Values estimated by a neural network for real and hypothetical materials.

C28H28F2NiO2S4 (P-1)
functional: ML-HSE06
estimated band gap: 2.72 eV